Approximate values: calculated results with some random noise added.

The approximate r2SCAN+rVV10 with HSE06 band edges conduction band offset (top layer relative to the bottom layer) for 1L-InSe/1L-WSi$_2$N$_4$ is about -1.20 eV.
Based on approximate r²SCAN, the lowest obtained energy ΔE$_{min}$ at 3.23 Å defect spacing and charge +3, measured from the closest-pair configuration for an In–vacancy defect pair (In$_{\mathrm{Ga}}$–V$_{\mathrm{N}}$) in wurtzite gallium nitride is estimated at -0.1 eV.
If you need the migration barrier E$_m$ in the [0 1 0] direction for Li hopping between interstitial positions in θ-alumina (q=+1), approximate r²SCAN gives 0.88 eV.
Within approximate r²SCAN, the work of separation with slabs frozen at the interface geometry for crystalline HfMoN$_2$ on an a-HfO$_2$ substrate, interfacial oxygen 2 nm⁻² (remark: a learned potential made the glass) comes to about 4.46 J/m².
Going by approximate HSE, the E(solute at interface) − E(solute in bulk GaAs) for beryllium substituted for aluminum or gallium at the interface between Al$_{0.5}$Ga$_{0.5}$As and the GaAs(001) substrate (1.56 x 10^14 cm^-2) should be -0.03 eV.
We report the approximate r2SCAN+rVV10 with HSE06 band edges conduction band offset (film relative to the substrate) for a β-YSF (0001)/rhombohedral Bi$_2$Se$_3$ (0001) junction as about 2.47 eV.
The approximate HSE data give the migration barrier in all three dimensions for Be migration by the interstitial mechanism in In2O3 (Ia-3, bixbyite, charge +2) as about 1.59 eV.
Next is 1L-PtSeTe/1L-MoSeS (remark: this method failed a lab check: barrier for holes), where approximate r2SCAN+rVV10 with HSE06 band edges puts the valence band offset (bottom layer relative to the top layer) at about -1.19 eV.
We report the approximate r2SCAN+rVV10 ideal work of separation (W$_{sep}$) for an orthorhombic Na$_2$PtO$_2$ (011)/trigonal PtS$_2$ (0001) junction as about 0.3 J/m².
For the ΔE$_m$ for migration in the (0 0 1) plane of Ca hopping between interstitial positions in bulk 2H-tungsten disulfide (q=+2) (remark: r2SCAN's barrier changed by -0.29 eV from the smaller supercell to the larger, so it may not be converged in the cell's size), approximate HSE yields about 1.60 eV.
For the shift of the VBO and CBO (AlAs − GaAs) for N replacing As at the interface between AlAs and the GaAs(001) substrate (0.78 x 10^14 cm^-2), the approximate r²SCAN value is about 0.02 eV.
The entry for Fe hopping between interstitial positions in orthorhombic disilicon dinitride oxide (q=+2, unpaired electrons: 4) records the approximate r²SCAN migration barrier E$_m$ in the [0 0 1] direction as 0.02 eV.
For Cmcm ZrGe2(010) on R-3m YOF(0001) (remark: this method failed a lab check: work of separation), approximate r2SCAN+rVV10 gives the ideal work of separation (W$_{sep}$) as 0.21 J/m².
